Values estimated by a neural network (not calculations).

According to ML-r²SCAN+rVV10 with HSE06 band edges, D8m W$_5$Si$_3$ (100) deposited on C-type Lu$_2$O$_3$ (100) (remark: this method failed a lab check) has an electron barrier of 1.7 eV.
At the ML-r²SCAN+rVV10 with HSE06 band edges level, hexagonal Ti$_2$AlC (0001) deposited on tetragonal BaCu$_2$O$_2$ (100) (remark: this method failed a lab check) shows an electron barrier of 0.4 eV.
At the ML-r²SCAN with HSE06's shift level, HfO$_2$-La$_2$O$_3$-CaO glass (23.1 mol% CaO and 15.6 mol% La$_2$O$_3$, balance HfO$_2$) (remark: a learned potential made the glass; this method failed a lab check) shows an estimated Tauc gap of 5.5 eV.
According to ML-hybrid DFT (HSE06), SiO$_2$-Sc$_2$O$_3$-Y$_2$O$_3$ glass (22.8 mol% Sc$_2$O$_3$ and 11.4 mol% Y$_2$O$_3$, balance SiO$_2$) (remark: a learned potential made the glass) has an estimated gap with tail states of 5.6 eV.
According to ML-r²SCAN+rVV10, Mg (0001) on a Ta$_2$C (01$\bar{1}$1) substrate (remark: this method failed a lab check) has a work of separation of 2.3 J/m².
At the ML-hybrid DFT (HSE06) level, N$_{16}$H$_{16}$O$_4$S [P$\bar{1}$] shows an estimated band gap of 4.7 eV.
At the ML-HSE06 with spin–orbit coupling level, the junction between AlP$_{0.9375}$As$_{0.0625}$ and GaP, strained to AlP (001) (remark: this method failed a lab check) shows an electron barrier from the first layer into the second of 0.5 eV.
At the ML-RPBE level, the (131) surface of CaMnGe2 [P21/m] shows an adsorption energy of N by RPBE of 0.2 eV.
At the ML-r²SCAN+rVV10 level, Rb2ThBr5Cl [I4mm, no. 107] shows a hole mass of 1.7 m_e.
At the ML-r²SCAN+rVV10 level, h-BN monolayer in contact with Ru (0001) shows a unrelaxed work of separation of 0.5 J/m².
At the ML-r²SCAN+rVV10 level, Cs$_3$Sn$_2$I$_2$Br$_5$ [I4/mmm] shows an estimated band gap of 1.1 eV.
According to ML-HSE06 with spin–orbit coupling, the junction between Ge$_{0.59375}$Si$_{0.40625}$ and Ge$_{0.78125}$Si$_{0.21875}$, strained to GaAs (001) (remark: this method failed a lab check) has an electron barrier from the first layer into the second of 0.2 eV.
According to ML-DFT (r2SCAN), Zn$_3$MnVN$_4$ [P2$_1$] has a shear modulus of 57 GPa.
At the ML-r²SCAN, from the Fermi surface level, MgTl [P4/mmm] shows a mean plasma frequency of 9.2 eV.
According to ML-DFT (r2SCAN), an isolated Mn impurity in Pd [P6$_3$/mmc] has a heat of solution from its element of -1.6 eV.
According to ML-r²SCAN+rVV10, KNaLa$_2$Br$_8$ [P2/m] has a hole mass of 5 m_e.